Estimates for ideal, clean interfaces

1. Cmcm YSi(001) on I41/amd Sn(110): estimated r²SCAN+rVV10 W_sep 1.65 J m⁻²
2. I4/mmm MoSi2(110) on P63/mmc Cd(0001): estimated r²SCAN+rVV10 W_sep 1.59 J m⁻²
3. Fd-3m Pd13Te3(111) on R-3m Bi(0001): estimated r²SCAN+rVV10 W_sep 1.64 J m⁻²
4. P63/mmc Nb4AlC3(0001) on Pm-3m FeNi3(111): estimated r²SCAN+rVV10 W_sep 4.87 J m⁻²
5. P4/nmm PaAs2(001) on P63mc PbI2(0001): estimated r²SCAN+rVV10 (remark: this method failed a lab check: work of separation) W_sep 0.33 J m⁻²
6. calcium(001) on vanadium carbide (001) (rock salt type): estimated r²SCAN+rVV10 (remark: this method has passed no lab check, and failed one on pairs that react) W_sep 1.83 J m⁻²
7. titanium dioxide (100) (P4₂/mnm) with a Sb₂TeSe₂(0001) overlayer: estimated r²SCAN+rVV10 W_sep 0.22 J m⁻²
8. LaPd₃(100) with an YIr₂(100) overlayer: estimated r²SCAN+rVV10 W_sep 3.63 J m⁻²
9. Pm-3m RuAl(100) on Pm-3m Ti3AlC(100): estimated r²SCAN+rVV10 W_sep 7.22 J m⁻²
10. gold(III) oxide (110) with a NbRu(111) overlayer: estimated r²SCAN+rVV10 (remark: this method failed a lab check: work of separation) W_sep 6.56 J m⁻²
11. Cmcm YGe3(021) on Fm-3m Pb(100): estimated r²SCAN+rVV10 W_sep 1.05 J m⁻²
12. strontium(101̄1) with a nickel germanide (011) overlayer: estimated r²SCAN+rVV10 W_sep 2.19 J m⁻²
13. nickel nitride (112̄1) with a CaAg(111) overlayer: estimated r²SCAN+rVV10 W_sep 2.65 J m⁻²
14. lanthanum yttrium oxide (100) with a lanthanum fluorosulfide (001) overlayer: estimated r²SCAN+rVV10 W_sep 1.02 J m⁻²
15. RbSmO₂(101̄4) with a praseodymium dihydride (110) overlayer: estimated r²SCAN+rVV10 (remark: this method failed a lab check: work of separation) W_sep 0.99 J m⁻²
16. hexagonal cadmium selenide (0001)A with a tantalum nitride (101̄0) (P6̄m2) overlayer: estimated r²SCAN+rVV10 (remark: this method failed a lab check: work of separation) W_sep 0.46 J m⁻²